Estimated by a model fitted to DFT

- P-3m1 Pr2O3(0001) on F-43m GaP(111)B: surrogate r²SCAN+rVV10 interfacial work of separation 1.17 J m⁻²
- Ir(111) on Mo-terminated Mo2B(001) (CuAl2 structure): surrogate r²SCAN+rVV10 (remark: this method has passed no lab check, and failed one on pairs that react) interfacial work of separation 5.82 J m⁻²
- P21/m Ta2Se3(10-1) on I41md NbAs(001): surrogate r²SCAN+rVV10 interfacial work of separation 2.48 J m⁻²
- orthorhombic CoAsS(010) covered by tetragonal BaTiO3(100): surrogate r²SCAN+rVV10 interfacial work of separation 0.75 J m⁻²